Formula & Space group & System & Functional & Remark & Result \\
\hline
NiSi$_{3}$O$_{8}$ & P4$_{3}$32 & - & ML-DFT (r2SCAN) & - & estimated band gap E$_{g}$ 1.25 eV \\
Ru$_{2}$Sr$_{3}$S$_{7}$(100) surface & P2/c & - & ML-RPBE & - & RPBE ΔE$_{ads}$(*O) 1.25 eV \\
AgPdSb & P2$_{1}$3 & - & ML-r²SCAN+rVV10 & - & estimated band gap E$_{g}$ 0.00 eV \\
AlN & Fm-3m & Au incorporated on the N sublattice & ML-hybrid DFT (HSE06) & further charges may be stable & ε(-/0) − E$_{v}$ 4.11 eV \\
Nb$_{3}$S$_{4}$ & R-3 & - & ML-hybrid DFT (HSE06) & - & estimated band gap E$_{g}$ 0.00 eV \\
V$_{15}$TiHfP$_{15}$O$_{48}$ & P1 & - & ML-hybrid DFT (HSE06) & - & estimated band gap E$_{g}$ 1.89 eV \\
Cs$_{4}$K$_{2}$Zn$_{3}$Si$_{2}$PbS$_{12}$ & C2/c & - & ML-hybrid DFT (HSE06) & - & estimated band gap E$_{g}$ 1.90 eV \\
YRhGaAl4 & P4/mmm & - & ML-DFT (r2SCAN) & - & modulus of rigidity (G) 71 GPa \\